- C7H5Cl2O2Br in #12: ML-r2SCAN+rVV10 shifted to the HSE06 gap long-wavelength Δn 0.3